Crystal, Method, Remark, Effective work function [eV]
Au3Ta on amorphous ZrO2 with 7 O/nm² between them, ML-DFT (r2SCAN), a learned potential made the glass; this method failed a lab check, 5.16
crystalline NbTa/amorphous ZrO2 gate stack, ML-DFT (r2SCAN), a learned potential made the glass; this method failed a lab check, 3.63
AuPt on amorphous Al2O3, ML-DFT (r2SCAN), a learned potential made the glass; this method failed a lab check, 5.21
"crystalline AlWN2/amorphous HfO2 gate stack, with 7 O/nm² at the interface", ML-DFT (r2SCAN), a learned potential made the glass; this method failed a lab check, 4.69
Zr3Tl/amorphous HfO2 gate stack, ML-DFT (r2SCAN), a learned potential made the glass; this method failed a lab check, 3.53
"largely disordered Al3Cd/amorphous HfSiO4 gate stack, with 4.5 O/nm² at the interface", ML-DFT (r2SCAN), a learned potential made the glass; this method failed a lab check, 3.82
Nb3Pd/amorphous ZrO2 gate stack, ML-DFT (r2SCAN), a learned potential made the glass; this method failed a lab check, 3.99
"OsPb/amorphous HfO2 gate stack, with 7 O/nm² at the interface", ML-DFT (r2SCAN), a learned potential made the glass; this method failed a lab check, 4.80
MnSi on amorphous ZrO2 with 2 O/nm² between them, ML-DFT (r2SCAN), a learned potential made the glass; this method failed a lab check, 4.26
crystalline NbTiN2 on amorphous ZrO2 with 2 O/nm² between them, ML-DFT (r2SCAN), a learned potential made the glass; this method failed a lab check, 4.19
"crystalline Co3TaC4/amorphous ZrO2 gate stack, with 2 O/nm² at the interface", ML-DFT (r2SCAN), a learned potential made the glass; this method failed a lab check, 4.04
"largely disordered Mg3Nb/amorphous Al2O3 gate stack, with 2 O/nm² at the interface", ML-DFT (r2SCAN), a learned potential made the glass; this method failed a lab check, 3.33
Re3Al/amorphous HfO2 gate stack, ML-DFT (r2SCAN), a learned potential made the glass; this method failed a lab check, 3.81
crystalline TiZnN2 on amorphous ZrO2 with 7 O/nm² between them, ML-DFT (r2SCAN), a learned potential made the glass; this method failed a lab check, 4.67
"largely disordered ReCr/amorphous Al2O3 gate stack, with 7 O/nm² at the interface", ML-DFT (r2SCAN), a learned potential made the glass; this method failed a lab check, 5.26
"crystalline HfZrN2/amorphous ZrO2 gate stack, with 4.5 O/nm² at the interface", ML-DFT (r2SCAN), a learned potential made the glass; this method failed a lab check, 3.79